These calculated values have been blurred a little, so none is exact.

What does approximate hybrid DFT (HSE06) give for the energy of the highest saddle point for an impurity jump of Ta migration by the vacancy mechanism in ZrO2 (P21/c, monoclinic, on Zr's site, paired with a vacancy of Zr, charge -3)? about 1.7 eV.
System: Fm-3m MgO(100) on F-43m ErNiSb(100) (remark: 4f levels left out); functional: approximate r2SCAN+rVV10 with HSE06 band edges; conduction band step from ErNiSb to MgO: 2.35 eV.
In this work, the binding energy E_b (neutral defects, positive means attraction) for the O(C)–V(C) pair in 3C-SiC (F-43m) at the approximate hybrid DFT (HSE06) level is 1.99 eV.
For the Al(Hf)–N(O) pair in o-HfO2 (Pca21), the (−1/−2) thermodynamic transition level above the valence band edge expected from approximate PBE0 is 3.01 eV.
Within the approximate hybrid DFT (HSE06) approximation, the energy to transfer the dopant from the GaN interior to the interface for Si_Al or Si_Ga at the Al0.25Ga0.75N/GaN(0001) interface (areal density 2.85 × 10¹⁴ cm⁻²) takes the value about 0.08 eV.
The entry for the Sn-on-Si defect in atomic layer 3 (site 1, next to 4 Si atoms) of the Si/amorphous Ti0.50Si0.50 junction, sample 17 records the approximate HSE06+SOC bulk-to-site segregation energy as 0.37 eV.
The short answer is that the approximate hybrid DFT (HSE06) migration barrier in all three dimensions for the Ga–vacancy pair moving on the Zn sublattice in zinc-blende ZnTe (q = -1) is 1.57 eV.
In the approximate r2SCAN with HSE06 band edges description of the Ta2B/Si(111) contact (remark: this method failed its lab check), the n-type Schottky barrier is about 0.89 eV.
In approximate r2SCAN (VASP, unrelaxed), the bulk-to-site segregation energy associated with the phosphorus interstitial at site 3 (1 Ti and 4 Si neighbours) in an amorphous Ti0.50Si0.50 contact layer on silicon (sample 6) is 2.24 eV.
Note that the approximate LDA (VASP, on a learned potential's structure, mesh ang: 32) average segregation energy per defect for Mo Σ3(111) GB + C_i (site 1, 2× cell) is -2.02 eV.
The approximate DFT (r2SCAN) value of the energy to transfer the dopant from the Al0.5Ga0.5As interior to the interface for the Al0.5Ga0.5As/GaAs(001) heterostructure with an interfacial As atom replaced by S (areal density 0.78 × 10¹⁴ cm⁻²) is 0.05 eV.
In approximate DFT (r2SCAN), the lowest total energy found for defects 3.92 Å apart minus that of the nearest pair in the +2 charge state associated with the Sn(Hf)–V(O) pair in monoclinic HfO2 is about 0.14 eV.
Next is NbRuSb(110) (F-43m) grown on HfSe3(001) (P21/m), where approximate r2SCAN+rVV10 with HSE06 band edges puts the valence band step from HfSe3 to NbRuSb at about 0.64 eV.
[approximate HSE06+SOC] The valence band step from MgSe to CdS0.875Se0.125 for the CdSSe (Se content 12.5%)/MgSe heterojunction on InP(001) is about 0.31 eV.
